ML estimates for possibly hypothetical materials (not simulated directly):

## a-Ti$_{0.9}$La$_{0.1}$O$_{1.95}$ gate dielectric on InP
ML-r2SCAN with hybrid band edges results
remark: a learned potential made the glass; this method failed a lab check
electron barrier: 1.31 eV

## a-Y$_{0.8}$Sc$_{0.2}$O$_{1.5}$ gate dielectric on 4H-SiC
ML-r2SCAN with hybrid band edges results
remark: a learned potential made the glass; this method failed a lab check
electron barrier: 0.05 eV

## a-Ga$_{0.7}$Y$_{0.3}$O$_{1.5}$ gate dielectric on GaN
ML-r2SCAN with hybrid band edges results
remark: a learned potential made the glass; this method failed a lab check
electron barrier: 0.72 eV

## a-TaBO$_4$ gate dielectric on SiGe
ML-r2SCAN with hybrid band edges results
remark: a learned potential made the glass; this method failed a lab check
electron barrier: 1.28 eV

## a-Al$_{0.7}$La$_{0.3}$O$_{1.5}$ gate dielectric on Si
ML-r2SCAN with hybrid band edges results
remark: a learned potential made the glass; this method failed a lab check
electron barrier: 1.83 eV

## a-La$_{0.5}$Si$_{0.5}$O$_{1.27}$N$_{0.32}$ gate dielectric on 4H-SiC
ML-r2SCAN with hybrid band edges results
remark: a learned potential made the glass; this method failed a lab check
electron barrier: 1.40 eV

## amorphous Y0.8Al0.2O1.5 on Ga2AsSb
ML-r2SCAN with hybrid band edges results
remark: a learned potential made the glass; this method failed a lab check
electron barrier: 2.44 eV

## a-Dy$_{0.8}$Nb$_{0.2}$O$_{1.7}$ gate dielectric on GaN
ML-r2SCAN with hybrid band edges results
remark: a learned potential made the glass; this method failed a lab check; 4f levels left out
electron barrier: 1.29 eV